1. RbTlCdI6 (P312): ML-r2SCAN+rVV10 average electron effective mass 0.7 m_e
2. Ge (111) with a RhPb overlayer: ML-r2SCAN with HSE06 band edges (remark: this method failed a lab check) electron Schottky barrier 0.7 eV
3. Zr5Nb8Si5 (C2/m), zirconium–silicon anti-site defect pair, charge: 0: ML-r²SCAN formation energy of a pair of neighbouring anti-site defects 2.3 eV
4. MgZrAu (P63/mmc): ML-r²SCAN shear modulus G 42 GPa